Estimated by a model fitted to DFT

tetragonal praseodymium oxytelluride (103)/cubic strontium titanate (100) stack by ML-predicted r²SCAN+rVV10 → work of separation 1.4 J/m²
cubic TiIr$_3$ (110)/cubic sodium chloride (100) stack by ML-predicted r²SCAN+rVV10 (remark: this method failed a lab check: work of separation) → work of separation 0.64 J/m²
titanium nitride (001) on top of sodium tantalate (120) by ML-predicted r²SCAN+rVV10 (remark: this method failed a lab check: a work of adhesion's change between two substrates) → work of separation 0.86 J/m²
C2/m TaAs2(10-1) on I-42m Cu2CdSiTe4(001) by ML-predicted r²SCAN+rVV10 (remark: this method failed a lab check: work of separation) → work of separation 0.61 J/m²